| crystal | symmetry | functional | largest harvesting figure [GPa] |
|---|---|---|---|
| Rb<sub>3</sub>Cu(CN)<sub>4</sub> | R3c | ML-r²SCAN | 1.23 |